Estimated by a model fitted to DFT

Task: estimate the surrogate HSE06 result for the Te_O-H_i pair in theta-Al2O3 (space group C2/m).
Answer: binding energy of the +1 complex 0.54 eV

Task: estimate the ML-HSE06 result for a single Ba atom replacing Hf and the Cr_i defect side by side in monoclinic HfO2 (remark: shallow levels aren't counted).
Answer: -1/-2 level relative to the VBM 4.27 eV

Q: What does ML-estimated HSE06 give for interstitially diffusing As in the +2 charge state in SiC (space group P63mc) (4H)?
A: The diffusion barrier is 2.25 eV.

Q: What does surrogate HSE06 give for Y substituting for Ga paired with the Cl interstitial at nearest-neighbour distance in hexagonal GaN?
A: The complex binding energy, Y_Ga(0) + Cl_i(+1) → Y_Ga–Cl_i(+1) is 0.37 eV.

Q: What does ML-predicted HSE06 give for Br on O's site next to N on O's site in α-quartz SiO2 (remark: shallow levels aren't counted)?
A: The transition level above valence band (+2/+1) is 0.55 eV.

Q: What does ML-HSE06 give for the first-neighbour pair formed by substitutional N on the O site and a single Ni interstitial in monoclinic ZrO2?
A: The binding energy (attraction positive) for N_O(-1) + Ni_i(0) → N_O–Ni_i(-1) is 0.39 eV.

Task: estimate the ML-HSE06 result for a complex of As at a N site and Ge on the Al site in wurtzite AlN (space group P63mc).
Answer: binding energy for As_N(+2) + Ge_Al(+1) → As_N–Ge_Al(+3) -0.84 eV

Task: estimate the estimated HSE06 result for a Na_In substitution paired with a Mn_i interstitial in c-In2O3.
Answer: defect-pair binding energy for Na_In(-2) + Mn_i(+3) → Na_In–Mn_i(+1) 3.53 eV

Task: estimate the surrogate HSE06 result for Se on As's site next to a vacancy of Ga in zinc-blende GaAs (remark: shallow levels aren't counted).
Answer: -1/-2 charge-state transition energy above the VBM 0.45 eV

Task: estimate the surrogate HSE06 result for a complex of Ga substituting for O and N on the O sublattice at nearest-neighbour separation in wurtzite ZnO.
Answer: binding energy (Fermi level at mid-gap) 1.96 eV

Task: estimate the surrogate HSE06 result for a complex of a Sb_Zr substitution and a Be atom at an interstitial site in HfZrO4 (space group Pc) (an ordered alloy).
Answer: energy lowering upon pairing, Sb_Zr(-1) + Be_i(+2) → Sb_Zr–Be_i(+1) 0.8 eV

Q: What does ML-predicted HSE give for a vanadium interstitial paired with a scandium substitutional on zinc in InGaZnO4 (indium gallium zinc oxide) (space group P2/m, #10) (chemically ordered alloy) (remark: shallow levels aren't counted)?
A: The (+2/+1) defect level above the top of the valence band is 2.46 eV.

Task: estimate the ML-HSE06 result for substitutional Nb on the Ga sublattice next to a N_i interstitial in β-Ga2O3.
Answer: binding energy at E_F = the host's own trapped hole's level -1.79 eV

Task: estimate the ML-estimated HSE06 result for interstitial Fe next to interstitial Mn in silicon (remark: shallow levels aren't counted).
Answer: (+2/+1) level measured from the valence band maximum 0.34 eV

Q: What does ML-estimated HSE06 give for a calcium atom occupying a gallium site beside beryllium substituting for indium in CuAu-I ordered InGaAs2 (space group P-4m2) (an ordered alloy)?
A: The neutral binding energy is 0.27 eV.

Q: What does surrogate HSE06 give for interstitial F next to interstitial Ni in bulk 2H-WSe2?
A: The binding energy (positive if they attract) (F_i(-1) + Ni_i(0) → F_i–Ni_i(-1)) is 0.14 eV.

Q: What does ML-HSE06 give for the Cu_i-H_i complex in 2H-MoS2 (remark: shallow levels aren't counted)?
A: The transition level above valence band (+2/0) is 0.32 eV.

Q: What does estimated r2SCAN give for Mo on the Ge site paired with a Ge vacancy [0] in Ge (space group Fd-3m) (diamond-cubic)?
A: The migration barrier is 1.62 eV.

Q: What does ML-estimated HSE06 give for the nearest-neighbour configuration of B substituting for C and the V_C defect in diamond (C)?
A: The binding energy of the +1 complex is 3.79 eV.

Q: What does ML-HSE06 give for the B monovacancy with the Ta_B substitutional defect as its nearest neighbour in bulk hexagonal BN (remark: shallow levels aren't counted)?
A: The transition level above valence band (+1/0) is 2.14 eV.